Surrogate-model predictions

ML-r2SCAN+rVV10 run on Pb(111)/Mo₂B(101) stack (remark: this method has passed no lab check, and failed one on pairs that react) finished: work of separation = 2.31 J/m2
ML-r2SCAN+rVV10 run on P6̄m2 LiPd(0001) on Fm3̄m Ag(110) finished: work of separation = 2.13 J/m2
ML-r2SCAN+rVV10 run on P6/mmm YB₂(112̄0) on Fm3̄m ScSe(100) finished: work of separation = 2.05 J/m2
ML-r2SCAN+rVV10 run on Pm3̄n V₃Si(110) on C2/c BiO₂(111) (remark: this method failed a lab check: work of separation) finished: work of separation = 6.94 J/m2
ML-r2SCAN+rVV10 run on I4̄ Ni₃P(100) on P2₁/c XeF₃(111̄) (remark: this method failed a lab check: work of separation) finished: work of separation = 3.08 J/m2
ML-r2SCAN+rVV10 run on P6̄m2 MoP(101̄1) on P6₄22 TaSi₂(101̄0) finished: work of separation = 3.28 J/m2
ML-r2SCAN+rVV10 run on Cr(110)/Sr-terminated SrZrO₃(010) stack (remark: this method failed a lab check: a work of adhesion's change between two substrates) finished: work of separation = 1.3 J/m2
ML-r2SCAN+rVV10 run on P4₂/mnm IrO₂(101) on Im3̄m W(110) finished: work of separation = 4.88 J/m2
ML-r2SCAN+rVV10 run on P4/mmm NbIr(101) on P-3m1 Sb2Te(0001) finished: work of separation = 1.79 J/m2
ML-r2SCAN+rVV10 run on R-3m PdCoO2(0001) on R-3m Sb(0001) finished: work of separation = 2.68 J/m2
ML-r2SCAN+rVV10 run on P6₃/mmc Cr₂AlC(0001) on Pmc2₁ AlGaN₂(010) [wurtzite (10-10)] (remark: this method failed a lab check: work of separation) finished: work of separation = 2.88 J/m2
ML-r2SCAN+rVV10 run on Pnnm PtO₂(100) on C2/m Ga₂O₃(100) finished: work of separation = 1.62 J/m2